Surrogate-model predictions

We ran ML-estimated r2SCAN+rVV10 on a Ta₂C(0001)/Hf₅Si₃(0001) junction and found that its work of separation (WoS) is 4.8 J m-2.
When Fd-3m LaMg2(110) on P63/mcm Ti5Si3(10-10) is calculated with ML-estimated r2SCAN+rVV10, the work of separation (WoS) is 2.5 J m-2.
We ran ML-estimated r2SCAN+rVV10 on Pm-3m Ni3Si(110) on Imm2 Cu2GeTe3(010) and found that its work of separation (WoS) is 2.4 J m-2.
When a V₃B₂(110)/YB₆(110) junction is calculated with ML-estimated r2SCAN+rVV10, the work of separation (WoS) is 4.8 J m-2.
We ran ML-estimated r2SCAN+rVV10 on a La₂O₂Te(103)/RbHoS₂(101̄4) junction and found that its work of separation (WoS) is 1 J m-2.
When an As₂Se₃(010)/BaPbO₃(121) junction is calculated with ML-estimated r2SCAN+rVV10, the work of separation (WoS) is 0.7 J m-2.
When an YGa₂(101̄1)/Ge(100) junction is calculated with ML-estimated r2SCAN+rVV10 (remark: this method failed a lab check: work of separation), the work of separation (WoS) is 1.6 J m-2.
We ran ML-estimated r2SCAN+rVV10 on Fm-3m Cs2SnCl6(100) on Fm-3m SrCl2(110) and found that its work of separation (WoS) is 0.2 J m-2.
When a hexagonal CdS(101̄0)/RbYS₂(112̄0) junction is calculated with ML-estimated r2SCAN+rVV10, the work of separation (WoS) is 0.7 J m-2.
When a Sn(110)/Ir₂P(100) junction is calculated with ML-estimated r2SCAN+rVV10, the work of separation (WoS) is 3.8 J m-2.
When a Cu₂SiS₃(010)/K₃Bi(101̄1) junction is calculated with ML-estimated r2SCAN+rVV10, the work of separation (WoS) is 0.8 J m-2.
We ran ML-estimated r2SCAN+rVV10 on a NbSe₂(0001)/YB₁₂(111) junction and found that its work of separation (WoS) is 1.1 J m-2.
We ran ML-estimated r2SCAN+rVV10 on a Ni₂Ge(100)/orthorhombic CsPbBr₃(010) junction (remark: this method failed a lab check: work of separation) and found that its work of separation (WoS) is 0.9 J m-2.
When a Cu₃Al(001)/Ag(100) junction is calculated with ML-estimated r2SCAN+rVV10, the work of separation (WoS) is 2.2 J m-2.
When Pm-3m TiRu(110) on P213 FeSi(110) is calculated with ML-estimated r2SCAN+rVV10 (remark: this method failed a lab check: work of separation), the work of separation (WoS) is 4.9 J m-2.
When a Ni(100)/LiH(100) junction is calculated with ML-estimated r2SCAN+rVV10 (remark: this method failed a lab check: work of separation), the work of separation (WoS) is 1.8 J m-2.
When Pm-3m Sc3InN(110) on Pm-3m ErMg(110) is calculated with ML-estimated r2SCAN+rVV10, the work of separation (WoS) is 2.1 J m-2.
When a cubic TaN(100)/HfSi₂(010) junction is calculated with ML-estimated r2SCAN+rVV10, the work of separation (WoS) is 2.7 J m-2.
We ran ML-estimated r2SCAN+rVV10 on a Cu(110)/LuNbO₄(110) junction (remark: this method failed a lab check: work of separation) and found that its work of separation (WoS) is 1.1 J m-2.
We ran ML-estimated r2SCAN+rVV10 on P63/mmc Ti2GaN(0001) on I-43m Pd16S7(110) and found that its work of separation (WoS) is 4.7 J m-2.
We ran ML-estimated r2SCAN+rVV10 on a CoSi₂(110)/HfW₂(111) junction and found that its work of separation (WoS) is 4.7 J m-2.
When a CoB(210)/cubic ZnS(110) junction is calculated with ML-estimated r2SCAN+rVV10 (remark: this method failed a lab check: work of separation), the work of separation (WoS) is 1.3 J m-2.
We ran ML-estimated r2SCAN+rVV10 on a Ni₃P(110)/Ti(0001) junction and found that its work of separation (WoS) is 4.3 J m-2.
When C2/m Ni3Sn4(20-1) on P-1 Fe3Al2Si3(001) is calculated with ML-estimated r2SCAN+rVV10 (remark: this method failed a lab check: work of separation), the work of separation (WoS) is 2.9 J m-2.
We ran ML-estimated r2SCAN+rVV10 on Ag(001) deposited on ReB₂(112̄0) (remark: this method has passed no lab check, and failed one on pairs that react) and found that its interfacial cleavage energy is 2.8 J m-2.
We ran ML-estimated r2SCAN+rVV10 on a Ru₄Si₃(001)/Ca₃SiO(100) junction (remark: this method failed a lab check: work of separation) and found that its work of separation (WoS) is 2.1 J m-2.
When a GaSb(110)/MgTe₂O₅(110) junction is calculated with ML-estimated r2SCAN+rVV10, the work of separation (WoS) is 0.5 J m-2.
We ran ML-estimated r2SCAN+rVV10 on Fm-3m NiSi2(110) on P4/mcc NbTe4(110) and found that its work of separation (WoS) is 0.7 J m-2.
We ran ML-estimated r2SCAN+rVV10 on a Ru(101̄1)/BaBr₂(001) junction (remark: this method failed a lab check: work of separation) and found that its work of separation (WoS) is 0.9 J m-2.
When a Ni₃Sn₄(001)/LaRh₂(100) junction is calculated with ML-estimated r2SCAN+rVV10, the work of separation (WoS) is 2.7 J m-2.
When Ce(001) deposited on BaWO₄(101) is calculated with ML-estimated r2SCAN+rVV10 (remark: this method failed a lab check: a work of adhesion's change between two substrates), the interfacial cleavage energy is 0.8 J m-2.
We ran ML-estimated r2SCAN+rVV10 on a Sm₂O₂S(011̄1)/BiFeO₃(112̄0) junction and found that its work of separation (WoS) is 1.4 J m-2.